Estimates, from a fitted model

# ML-estimated Young's modulus [GPa]; ML-estimated isotropic shear modulus [GPa]; ML-estimated formation enthalpy [eV/atom]; ML-estimated Debye temperature Θ_D [K]; ML-estimated melting point [K]
KFe1.8Co0.2As2 = 57, 22.6, -0.37, 234, 1300
OPt3 (Fm-3m) = 154, 58, -0.08, 216, 1400
Sb2O2.8Te0.2 (R-3m, no. 166) = 51, 21.8, -1.4, 237, 940
TiMnP6Pd6O25 = 90, 35.4, -1.9, 386, 1200
Mn3.61Sn0.39 = 156, 62, -0.04, 378, 1500
La2Co15.59Ti1.41 = 135, 49.8, -0.11, 332, 1500
Mn2P3 = 236, 98, -0.45, 576, 1300
Ta2Dy = 94, 35.5, 0.00, 171, 2100
Ga2Gd2S7Sr = 70, 27.8, -1.8, 276, 1400
Ta0.378Nb0.162Fe0.37Al0.09 = 249, 93, -0.20, 350, 1900
Ba0.5Na2Ca4.5Si4O14 = 111, 44.3, -3.2, 523, 1700
Ti6CoSiN4 = 325, 127, -1.4, 657, 2300
Ta0.77Fe0.23 = 248, 89, -0.07, 289, 2200
Sc0.5Yb1.5Si2O7 = 195, 69, -3.5, 523, 2100
Bi2Be3 = 71, 28.2, 0.12, 233, 1100
TbB5 (P6/mmm, no. 191) = 249, 104, -0.52, 678, 3000